Output of a DFT surrogate:

Within ML-r2SCAN, the (0 1 1) facet of LuRhO3 (space group Pnma) (from the bulk band edges) is found to have a valence band maximum below the vacuum level of 4.46 eV. Within ML-r2SCAN, Zr2Co5Pd16 (space group R32) is found to have a plasma frequency of 3.11 eV. Within ML-r2SCAN+rVV10, ordered SnSe1.5S0.5 (space group Pm) is found to have a K_0 of 34.0 GPa. Within ML-r2SCAN+rVV10, amorphous Ni64La36 at 2.977 g/cm³ (remark: a learned potential made the glass) is found to have an energy of formation from the elements of -0.05 eV per atom. The (10-12) surface of TiCuGa (space group P63/mmc) was studied in ML-r2SCAN+rVV10, where its surface energy γ equals 1.93 J/m2. Within ML-r2SCAN, Be3W on amorphous HfSiO4 (remark: a learned potential made the glass; this method failed a lab check) is found to have an eWF of 4.01 eV. Tl2Cd2O3 (space group P21/c) was studied in ML-r2SCAN, where its effective mass of a hole (m*_h) equals 1.03 m0. CsRh(SO4)2 (space group P-3) was studied in ML-r2SCAN, where its effective mass of a hole (m*_h) equals 8.4 m0. Within ML-r2SCAN, the (1 1 0) facet of ZnCaTi2N4 (space group I-4) is found to have a surface energy γ of 1.65 J/m2. Within ML-HSE06, antisite Se on the Rb sublattice (Se_Rb) in Rb3NbSnTe3SeS (space group P21/c) (remark: further charges may be stable) is found to have a trap level E_t − E_v (+/0) of 0.56 eV. Within ML-r2SCAN+rVV10, melt-quenched amorphous Ge8Sb9Se8Te75 (remark: a learned potential made the glass) is found to have an energy of formation from the elements of 0.06 eV per atom. Within ML-r2SCAN+rVV10, amorphous Sn55La35Ti10 oxynitride with 30% N (remark: a learned potential made the glass) is found to have an elastic modulus of 95 GPa. Within ML-r2SCAN, ordered Sr2Ga0.5Al0.5 (space group P2/m) is found to have a predicted bandgap of 0.00 eV. melt-quenched amorphous Si0.48Mg0.47Y0.05O1.505 was studied in ML-r2SCAN (remark: a learned potential made the glass), where its DC dielectric constant equals 7.5. KBr (001) (rock salt type) covered by Pt3Sn (111) was studied in ML-r2SCAN+rVV10 with HSE06 band edges, where its Φ_Bn equals 3.01 eV. melt-quenched amorphous As15Ge38Te47 was studied in ML-r2SCAN+rVV10 (remark: a learned potential made the glass), where its gravimetric density equals 5.35 g/cm³. the β-Al0.25In0.5Ga1.25O3/β-Al1.5In0.5O3 interface, strained to β-Al0.5Ga1.5O3 (010) was studied in an ML model of a dielectric-dependent hybrid + SOC (remark: this method failed a lab check), where its VBM of β-Al0.25In0.5Ga1.25O3 relative to β-Al1.5In0.5O3 equals 0.40 eV. The (1 2 1) facet of GaMoF6 (space group P42/m) was studied in ML-r2SCAN, where its valence band maximum below the vacuum level equals 6.51 eV. Within ML-r2SCAN+rVV10 with HSE06 band edges, a Sc-on-Cd substitution (Sc_Cd) in CdIn2GeAs4 (space group I-42m) (remark: further charges may be stable) is found to have a trap level E_t − E_v (+/0) of 0.46 eV. Within ML-r2SCAN with HSE06 band edges, 3C-SiC (001) with a ScP overlayer (remark: this method failed a lab check) is found to have a Φ_Bn of 0.34 eV. Within ML-HSE06, Fr3NdCl6 (space group R-3) (remark: 4f levels left out) is found to have a predicted bandgap of 6.19 eV. Within ML-r2SCAN, the (0001) facet of La6HfRu2N9 (space group P-3m1) is found to have a surface energy γ of 1.01 J/m2. Within an ML model of a learned potential, melt-quenched amorphous Si0.81La0.12Ta0.07OxNy (N/(N+O) = 0.3) is found to have a specific mass of 3.50 g/cm³. Within ML-r2SCAN, Sr2TiN3 (space group P-1) is found to have an electron band mass of 1.46 m0.